A fitted model's guesses:

ML-r²SCAN+rVV10 run on orthorhombic GeSe (100) grown on cubic BAs (110), fit 3 finished: interface dipole = -0.78 eV
ML-r²SCAN+rVV10 run on orthorhombic Te₂SO₇ (010) grown on antifluorite K₂S (110) finished: interface dipole = 1.23 eV
ML-r²SCAN+rVV10 run on cubic ZnSe (110) grown on brownmillerite-type Ca₂Al₂O₅ (010) finished: interface dipole = 0.81 eV
ML-r²SCAN+rVV10 run on hexagonal TaSi₂ (10-10) grown on cubic GaAs (111)B finished: interface dipole = -1.10 eV